Surrogate-model predictions

| Crystal | Symmetry | Case | Theory | Remark | Result |
|---|---|---|---|---|---|
| InP | F-43m | interstitial Cr diffusion, zinc-blende, charge +2 | surrogate r2SCAN | - | migration barrier 0.97 eV |
| α-Al2O3 | - | Be-on-Al substitution in the first coordination shell of the Cu_i defect | ML-estimated HSE06 | - | pair binding energy (Be_Al(-1) + Cu_i(+1) → Be_Al–Cu_i(0)) 1.1 eV |
| HfO2 | - | +1 state of the As interstitial, polar orthorhombic | ML-predicted HSE06 | - | long-range migration barrier 1.27 eV |
| SnO2 | P42/mnm | silicon migration by the interstitial mechanism, rutile, charge +2 | surrogate r2SCAN | - | energy barrier for diffusion (excluding formation) 1.15 eV |
| wurtzite AlN | - | Si in interstitial configuration in charge state +2 | ML-predicted HSE06 | - | rate-limiting migration barrier 1.37 eV |
| Hf0.5Zr0.5O2 in hafnia's polar orthorhombic form, with Hf and Zr in alternate (001) planes | - | C on Zr's site next to interstitial N | ML-predicted HSE06 | - | binding energy, neutral complex from neutral partners 1.66 eV |
| SnO | P4/nmm | mobile interstitial C in the +4 charge state, tetragonal | ML-estimated r2SCAN | - | migration barrier 1.23 eV |
| bixbyite Sc2O3 | - | Be on Sc's site next to La on Sc's site | ML-HSE06 | shallow levels aren't counted | position of the 0/-1 level above the VBM 1.24 eV |